Output of a DFT surrogate for materials that may not exist (not first-principles results):

Crystal & Method & Remark & ΔVt [V] \\
\hline
a-SiO$_2$/a-HfO$_2$ interface with Al–Sm oxide interlayer (cation ratio 50:50) & ML-r2SCAN & a learned potential made the glass; this method failed a lab check; the HfO2 is largely crystalline & -0.25 \\
amorphous SiO2/HfO2 with an oxide layer of 75% Pb and 25% P & ML-r2SCAN & a learned potential made the glass; this method failed a lab check; the HfO2 is largely crystalline & -0.86 \\
a-SiO$_2$/a-HfO$_2$ interface with Lu–Sn oxide interlayer (cation ratio 50:50) & ML-r2SCAN & a learned potential made the glass; this method failed a lab check; the HfO2 is largely crystalline & -0.13 \\
amorphous SiO2/HfO2 with an oxide layer of 75% Sr and 25% Nd & ML-r2SCAN & a learned potential made the glass; this method failed a lab check; the HfO2 is largely crystalline & -1.04 \\
a-SiO$_2$/a-HfO$_2$ interface with Lu–Ga oxide interlayer (cation ratio 75:25) & ML-r2SCAN & a learned potential made the glass; this method failed a lab check; the HfO2 is largely crystalline & -0.17 \\
a-SiO$_2$/a-HfO$_2$ interface with Pm–La oxide interlayer (cation ratio 75:25) & ML-r2SCAN & a learned potential made the glass; this method failed a lab check; the HfO2 is largely crystalline & -0.58 \\
a-SiO$_2$/a-HfO$_2$ interface with Ce–Po oxide interlayer (cation ratio 50:50) & ML-r2SCAN & a learned potential made the glass; this method failed a lab check; the HfO2 is largely crystalline & -0.71 \\
a-SiO$_2$/a-HfO$_2$ interface with Ga–Ce oxide interlayer (cation ratio 75:25) & ML-r2SCAN & a learned potential made the glass; this method failed a lab check; the HfO2 is largely crystalline & -0.11 \\
amorphous SiO2/HfO2 with an oxide layer of 50% Ce and 50% In, at 3.6×10¹⁴ cations/cm² & ML-r2SCAN & a learned potential made the glass; this method failed a lab check; the HfO2 is largely crystalline & -0.34 \\
amorphous SiO2/HfO2 with an oxide layer of 75% Ta and 25% Te & ML-r2SCAN & a learned potential made the glass; this method failed a lab check; the HfO2 is largely crystalline & -0.53 \\
a-SiO$_2$/a-HfO$_2$ interface with Gd–Te oxide interlayer (cation ratio 50:50) & ML-r2SCAN & a learned potential made the glass; this method failed a lab check; the HfO2 is largely crystalline & -0.53 \\
a-SiO$_2$/a-HfO$_2$ interface with Ba–Li oxide interlayer (cation ratio 75:25) & ML-r2SCAN & a learned potential made the glass; this method failed a lab check; the HfO2 is largely crystalline & -1.30 \\
a-SiO$_2$/a-HfO$_2$ interface with Sc–Eu oxide interlayer (cation ratio 75:25) & ML-r2SCAN & a learned potential made the glass; this method failed a lab check; the HfO2 is largely crystalline & -0.19 \\
amorphous SiO2/HfO2 with an oxide layer of 75% P and 25% B & ML-r2SCAN & a learned potential made the glass; this method failed a lab check; the HfO2 is largely crystalline & -0.43 \\
amorphous SiO2/HfO2 with an oxide layer of 50% Ce and 50% Nb & ML-r2SCAN & a learned potential made the glass; this method failed a lab check; the HfO2 is largely crystalline & -0.44 \\
a-SiO$_2$/a-HfO$_2$ interface with Pb–Mg oxide interlayer (cation ratio 75:25) & ML-r2SCAN & a learned potential made the glass; this method failed a lab check; the HfO2 is largely crystalline & -0.82 \\